Neither calculated nor measured, every value below is a machine-learned model's estimate of what the named method would find. Some random noise has been added.

When Sb(0001) on TaSi2(10-11) (C40 structure) with an amount of H equivalent to 1.80 ML trapped beneath the film (remark: this method has passed no lab check, and failed one on pairs that react) is treated with estimated r2SCAN+rVV10, the impurity-modified work of separation is 0.24 J/m^2.
For the (Zn_Si–Al_i) defect complex in zinc-blende Si0.5Ge0.5 (F-43m, ordered alloy), estimated HSE06 gives the binding energy Eb for neutral defects (positive means attraction) as 1.94 eV.
For the binding energy (positive if they attract) (between neutral defects) of the (Scᵢ + Fe(B)) complex in h-BN, estimated HSE06 yields about 3.9 eV.
Entry for the defect in diamond cubic Si (Fd-3m) made by adding an interstitial Cu atom to a vacant site bordered by three Al in substitutional positions: estimated HSE06 incremental binding energy (separate cluster and interstitial minus the combined complex, all neutral) = 2.0 eV.
Within estimated r²SCAN, the interfacial segregation energy (energy at the preferred interface site, taking the semiconductor interior as zero) for O at an interstitial site at the SiGe(001) face beneath a layer of TiPdGe (remark: an idealized interface) comes to about -0.73 eV.
Estimated r²SCAN | the Mg_Ge substitutional defect at the plane of contact between Nb and Ge(111) (remark: an idealized interface) | interfacial segregation energy | -2.2 eV
Evaluating the bulk-to-interface segregation energy for Ge on the Si sublattice located at the Si(001)/a-CaO boundary (remark: an idealized interface; a learned potential made the glass) with estimated r²SCAN gives -0.1 eV.
The estimated HSE06 result for the interstitial binding energy (relative to the existing neutral cluster and a distant neutral interstitial, positive if bound) of the H_i defect trapped by a vacancy whose nearest neighbours include four P in diamond cubic Si (Fd-3m) is 2.0 eV.
Estimated r²SCAN interfacial work of separation (both surfaces relaxed, impurity retained by the one that binds it more strongly) for Bi(0001)/TaN(10-10) (tungsten carbide structure) with S at 7.9 atoms per nm² between film and substrate (remark: not checked against measurements): 0.12 J/m^2.
Our estimated HSE06 estimate of the interstitial trapping energy for the complex formed when H at an interstitial site joins a vacancy decorated with two Mg on adjacent substitutional sites in diamond-cubic Ge (Fd-3m) (remark: all defects neutral) is about 1.9 eV.
Turning to the Fe$_{Si}$–Zn$_{i}$ pair in zinc-blende SiGe (ordered alloy), the estimated HSE06 binding energy (positive if they attract) (between neutral defects) amounts to 2.51 eV.
The association energy (positive if bound) for neutral pair from neutral constituents for an oxygen–nickel defect pair (O_{Ge}–Ni_{i}) in diamond-cubic Ge, according to estimated HSE06, is 1.5 eV.
